Approximate values: calculated results with some random noise added.

The value we adopt for the approximate r²SCAN segregation energy at the deepest site of N-doped Al at 700 K is about -0.5 eV.
For the segregation energy at the deepest site of Ba-doped Ta at 700 K, approximate r²SCAN yields about -1.42 eV.
Q: What is the approximate r²SCAN segregation energy at the deepest site for S-doped Ag at 500 K? A: about -1.00 eV.
For the segregation energy at the deepest site for Fe-doped W at 600 K, the approximate r²SCAN value is about -1.0 eV.
If you need the segregation energy at the deepest site for In-doped Ta at 450 K, approximate r²SCAN gives -0.55 eV.
Modelling Ir-doped Pt at 450 K with approximate r²SCAN, one finds that the segregation energy at the deepest site is -0.29 eV.
The approximate r²SCAN result for the segregation energy at the deepest site of Ti-doped W at 800 K is -0.34 eV.
Based on approximate r²SCAN, the segregation energy at the deepest site for Hg-doped Au at 650 K is estimated at about -0.19 eV.
The approximate r²SCAN result for the segregation energy at the deepest site of Br-doped Co at 550 K is -1.5 eV.
In the case of W dissolved in Co (hcp) at 400 K, the segregation energy at the deepest site from approximate r²SCAN is about -0.28 eV.
The predicted segregation energy at the deepest site for Sn-doped Ta at 400 K, using approximate r²SCAN, is about -0.3 eV.
The value we adopt for the approximate r²SCAN segregation energy at the deepest site of Pb-doped Mo at 650 K is about -1.56 eV.
